Crystal & Symmetry & System & Method & Remark & Result \\
\hline
(110) ordered Cs2Ge0.5Si0.5S3 surface & #8 & from the bulk band edges & ML-HSE06 hybrid DFT & - & ionization energy 4.81 eV \\
BiCu2Ga & #225 & - & ML-r2SCAN meta-GGA & - & bulk modulus 85 GPa \\
CaGa2S3O & Imm2 & - & ML-r2SCAN+U & without LO-TO splitting & highest zone-center phonon 685 cm⁻¹ \\
TaCo6S & #123 & - & ML-r2SCAN meta-GGA & - & estimated band gap 0.00 eV \\
(010) Sr2Tc2P4C4O7 surface & #5 & - & ML-r2SCAN meta-GGA & - & surface energy 0.67 J/m² \\
amorphous B0.48Si0.28Al0.24O0.96N0.45 & - & - & ML-r2SCAN with HSE06's shift & a learned potential made the glass; this method failed a lab check & estimated Tauc gap 5.41 eV \\
Pu3CO8 & P-1 & - & ML-HSE06 hybrid DFT & - & estimated band gap 2.43 eV \\
ScCrRh6 & #123 & interstitial scandium diffusion, path: the easiest & ML-r2SCAN on a learned potential's paths & - & migration barrier 1.00 eV \\